Learned estimates of DFT results (not calculations).

When TiInY (Imma, orthorhombic) is calculated with ML-r2SCAN meta-GGA, the unscreened plasma frequency is 2.0 eV.

When LaIn3Pt (Cmc21) is calculated with ML-r2SCAN+rVV10, the unscreened plasma frequency is 3.6 eV.

When La₂AgSb (P4/mmm, tetragonal) is calculated with ML-r2SCAN+rVV10, the unscreened plasma frequency is 3.2 eV.

We ran ML-r2SCAN meta-GGA on Ho3AuS (Pnma) and found that its intraband plasma energy at the r2SCAN level is 2.2 eV.

We ran ML-r2SCAN meta-GGA on Ti₄PtSc₃ (I4/mmm, tetragonal) and found that its unscreened plasma frequency is 2.1 eV.

We ran ML-r2SCAN meta-GGA on ScZn3 (Pnma) and found that its unscreened plasma frequency is 3.8 eV.

When CaCuAu₁₁ (C2/m, monoclinic) is calculated with ML-r2SCAN meta-GGA, the unscreened plasma frequency is 5.4 eV.

We ran ML-r2SCAN+rVV10 on YZrTe₃ (C2/m, monoclinic) and found that its unscreened plasma frequency is 2.6 eV.

We ran ML-r2SCAN meta-GGA on Y₈MgSe₄Te₃ (R3̄m, rhombohedral) and found that its unscreened plasma frequency is 2.6 eV.

We ran ML-r2SCAN meta-GGA on Mg₁₈AlPd₁₅Au₂ (R3m, rhombohedral) and found that its unscreened plasma frequency is 6.0 eV.

When Sr₃Be₄Al₂Ge₃Pt₃ (Amm2, orthorhombic) is calculated with ML-r2SCAN meta-GGA, the unscreened plasma frequency is 3.7 eV.

When La₅Ga₂Sr₅ (C2/m, monoclinic) is calculated with ML-r2SCAN meta-GGA, the unscreened plasma frequency is 1.4 eV.